A fitted model's guesses for known or invented materials (not first-principles results).

- non-crystalline La2O3-ZrO2-Ga2O3 (molar ratio 35.6:51.9:12.6): ML-r²SCAN+rVV10 (remark: a learned potential made the glass) density 5.8 g/cm3
- non-crystalline ZnO-GeO2-CaO (molar ratio 60:31:9): ML-r²SCAN+rVV10 (remark: a learned potential made the glass) density 4.9 g/cm3
- non-crystalline Al0.47Hf0.27Si0.26O1.02N0.5: ML-r²SCAN+rVV10 (remark: a learned potential made the glass) density 5.2 g/cm3
- non-crystalline In2O3-doped HfO2 (7.5 mol% In2O3): ML-r²SCAN+rVV10 (remark: a learned potential made the glass) density 9.2 g/cm3